# ML estimates for possibly hypothetical materials (not calculations)

We ran ML-DD-RSH-CAM on Li incorporated on the Zn sublattice (Li_{Zn}) in ordered Mg₀.₅Zn₀.₅SnSb₂ [I4̄] (remark: further charges may be stable) and found that its transition level ε(0/−) measured from the VBM is 0.00 eV.
When Co(0001) bonded to rock salt-type SrO(110) is calculated with ML-r2SCAN+rVV10 with HSE06 band edges, the φ_Bn is 1.56 eV.
When Sm₃Sc₃Mo₂WO₁₈ [P312] is calculated with ML-r²SCAN, the optical dielectric constant is 4.71.
We ran ML-r2SCAN+rVV10 on a-Ga₅₅S₃₅Te₁₀ (remark: a learned potential made the glass) and found that its gravimetric density is 4.43 g/cm³.
When a (0 1 1̄) slab of Y₃Si₄Sn₂S₁₃ [P1̄] is calculated with ML-r2SCAN+rVV10, the surface formation energy is 0.33 J/m2.
We ran ML-r²SCAN on InCr₅Se₈ [C2/m] and found that its r2SCAN-calculated ε_inf is 12.7.
When the Ga₀.₁₂₅Al₀.₈₇₅As–In₀.₃₇₅Al₀.₆₂₅As₀.₂₅P₀.₇₅ heterointerface grown on GaAs(110) is calculated with ML-HSE06+SOC (remark: this method failed a lab check), the CBO (second layer relative to the first layer) is -0.08 eV.
When RbSmHV₃O₁₀ [P4/mmm] (at 300 K) is calculated with ML-r²SCAN, the phonon thermal conductivity of the isotopically pure crystal is 1.47 W/m-K.
We ran ML-r2SCAN+rVV10 on InP(110) (F4̄3m) with a K₃As(101̄0) (P6₃/mmc) overlayer, lattice match 2 (remark: this method failed a lab check) and found that its work of separation W_sep is 0.60 J/m2.
We ran ML-r2SCAN+rVV10 on KNa₂NbS₄ [P4̄2₁c] and found that its E_form is -1.32 eV atom⁻¹.
When Li₃Dy₂B₅O₁₂ [P2₁2₁2₁] is calculated with ML-r²SCAN, the optical dielectric constant is 2.87.
We ran ML-r2SCAN+rVV10 on PrVO3 [P21/c] (at 300 K) and found that its phonon thermal conductivity of the isotopically pure crystal is 6.5 W/m-K.
We ran ML-r2SCAN with HSE06 band edges on a ScNiGa₂/Ge(111) Schottky contact (remark: this method failed a lab check) and found that its φ_Bn is 0.38 eV.
We ran ML-r2SCAN with HSE06 band edges on Al incorporated on the Ge sublattice (Al_{Ge}) in Hf₃GeO₈ [P4̄3m] (remark: further charges may be stable) and found that its transition level ε(+/0) measured from the VBM is 0.75 eV.
We ran ML-HSE06+SOC on the Ga₀.₀₆₂₅In₀.₉₃₇₅As–ZnTe₀.₃₇₅S₀.₆₂₅ heterointerface grown on In₀.₂₅Al₀.₇₅As(001) (remark: this method failed a lab check) and found that its CBO (second layer relative to the first layer) is 0.97 eV.
We ran ML-r²SCAN on BaCu₂SnS₄ [C222₁] and found that its modulus of elasticity in shear is 21.1 GPa.